Calculated results with some random noise added

{"formula": "monoclinic HfO2", "case": "C on the O sublattice as a nearest neighbour of In occupying one Hf site", "xc": "approximate HSE06", "charge-conserving binding energy for C_O(+4) + In_Hf(-1) → C_O–In_Hf(+3) [eV]": 1.74}
{"formula": "bixbyite Y2O3", "case": "Zr_Y substitutional defect with F at a site normally held by O as its nearest neighbour", "xc": "approximate HSE06", "pair binding energy (F_O(-1) + Zr_Y(-1) → F_O–Zr_Y(-2)) [eV]": -0.01}
{"formula": "wurtzite GaN", "sg": "P63mc", "case": "N monovacancy in the first coordination shell of Al on the Ga sublattice", "xc": "approximate HSE06", "binding energy (positive if they attract) (between neutral defects) [eV]": -0.17}
{"formula": "wurtzite AlN", "case": "Be on Al's site next to S on N's site", "xc": "approximate HSE06", "binding energy (Fermi level at the valence band's top) [eV]": 0.75}
{"formula": "monoclinic ZrO2", "case": "Ta_Zr-V_O complex", "xc": "approximate HSE06", "charge-conserving binding energy for Ta_Zr(0) + v_O(-1) → Ta_Zr–v_O(-1) [eV]": 0.14}
{"formula": "alpha-quartz SiO2", "sg": "P3221", "case": "F atom occupying an O site next to F on the O site", "xc": "approximate HSE06", "binding energy for F_O(+1) + F_O(+1) → F_O–F_O(+2) [eV]": -0.39}
{"formula": "zinc-blende BAs", "case": "vacancy of As next to a vacancy of B", "xc": "approximate HSE06", "remark": "v_As–v_B(-2) can rearrange into a lower defect; v_As–v_B can rearrange into a lower defect; v_As(-1) can rearrange into a lower defect", "pair binding energy at total charge -2 [eV]": 2.68}
{"formula": "Hf0.5Zr0.5O2 in hafnia's polar orthorhombic form, with Hf and Zr in alternate (001) planes", "case": "nearest-neighbor pair of W in place of one Hf atom and N substituting for O", "xc": "approximate HSE06", "remark": "some electrons of N_O–W_Hf(-4) may be the host's own; some electrons of W_Hf(-3) may be the host's own; a level of N_O–W_Hf may be missing", "stabilization energy of the pair in N_O(-1) + W_Hf(-3) → N_O–W_Hf(-4) [eV]": -0.36}
{"formula": "4H-SiC", "sg": "P63mc", "case": "first-neighbour pair formed by Si occupying one C site and substitutional Ti on the Si site", "xc": "approximate HSE06", "binding energy (positive if they attract) (Fermi level at the valence band's top) [eV]": 1.33}
{"formula": "zinc-blende InP", "case": "Be_In substitutional defect immediately neighbouring one Be atom in place of a host In atom", "xc": "approximate HSE06", "energy released by the reaction Be_In(-1) + Be_In(-1) → Be_In–Be_In(-2) [eV]": -0.3}
{"formula": "rock-salt MgO", "case": "Ti occupying one Mg site paired with a single N atom replacing O at nearest-neighbour distance", "xc": "approximate HSE06", "fixed-charge binding energy (q = +2) [eV]": -0.01}
{"formula": "silicon", "case": "Ga substituting for Si paired with a Co atom at an interstitial site", "xc": "approximate HSE06", "binding energy (positive if they attract) (Ga_Si(-1) + Co_i(+1) → Ga_Si–Co_i(0)) [eV]": 0.18}